These calculated values have been blurred a little, so none is exact.

In the case of Fm-3m Rb2S(110) on Pa-3 PtP2(110), the electron barrier from PtP2 into Rb2S from approximate r2SCAN+rVV10 with HSE06 band edges is -0.82 eV.
This section concerns SiC2N4(110) on AlAs(110), whose electron barrier from AlAs into SiC2N4 in approximate r2SCAN+rVV10 with HSE06 band edges is 1.55 eV.
With exchange and correlation described by approximate r2SCAN+rVV10 with HSE06 band edges, the electron barrier from MgF2 into SiC for SiC(110) (F-43m) on MgF2(110) is about -1.6 eV.
At the approximate r2SCAN+rVV10 with HSE06 band edges level, the electron barrier from BaBiO3 into V2O5 for P21/m V2O5(001) on C2/m BaBiO3(20-1) is about 0.4 eV.
